Surrogate-model predictions

We ran ML-estimated HSE06 hybrid DFT on Mnᵢ migration in magnesium oxide (charge state 0) and found that its migration barrier is 0.25 eV.
When Teᵢ migration in zinc sulfide (F-43m) (zinc-blende, charge state +2) is calculated with ML-estimated r2SCAN meta-GGA, the migration barrier is 1 eV.
We ran surrogate r2SCAN meta-GGA on Cu migration by the vacancy mechanism in ZnO (P63mc) (wurtzite, on Zn's site, paired with a vacancy of Zn, charge -3) and found that its migration barrier is 1.15 eV.
We ran ML-predicted r2SCAN meta-GGA on diffusion of the Nb(Ga)-V(Ga) complex in gallium arsenide (charge state -1) and found that its migration barrier is 2.03 eV.
We ran ML-HSE06 hybrid DFT on Ruᵢ migration in silicon (charge state +1) and found that its migration barrier is 0.84 eV.
We ran estimated HSE06 hybrid DFT on Hfᵢ migration in zinc selenide (charge state +3) and found that its migration barrier is 1.5 eV.
When Cᵢ migration in silicon nitride (P6₃/m) (β-phase, charge state -2) is calculated with ML-estimated r2SCAN meta-GGA, the migration barrier is 0.97 eV.
We ran estimated r2SCAN meta-GGA on diffusion of the Mn(Al)-V(Al) complex in alumina (R-3c) (corundum, charge state -3) and found that its migration barrier is 2.51 eV.
When diffusion of the La(Ni)-V(Ni) complex in nickel is calculated with estimated r2SCAN meta-GGA, the migration barrier is 1.72 eV.
We ran estimated r2SCAN meta-GGA on Ge migration by the interstitial mechanism in ZrO2 (P42/nmc) (tetragonal, charge 0) and found that its migration barrier is 1.21 eV.
When Crᵢ migration in ordered Hf₀.₅Zr₀.₅O₂ (Pc) (ordered ferroelectric, charge state +2) is calculated with ML-r2SCAN meta-GGA, the migration barrier is 2.3 eV.
When Cᵢ migration in hafnium oxide (Pca2₁) (polar orthorhombic, charge state 0) is calculated with ML-r2SCAN meta-GGA, the migration barrier is 1.34 eV.
When Teᵢ migration in titanium dioxide (P4₂/mnm) (rutile, charge state 0) is calculated with ML-HSE06 hybrid DFT, the migration barrier is 1.18 eV.
When Co migration by the interstitial mechanism in AlN (P63mc) (wurtzite, charge +2) is calculated with estimated HSE06 hybrid DFT, the migration barrier is 1.64 eV.
We ran ML-estimated r2SCAN meta-GGA on Cd migration by the vacancy mechanism in SiC (P63mc) (4H, on Si's site, paired with a vacancy of Si, charge -1) and found that its migration barrier is 3.77 eV.
When F migration by the interstitial mechanism in SiO2 (P3221) (α-quartz, charge +1) is calculated with ML-HSE06 hybrid DFT, the migration barrier is 1.58 eV.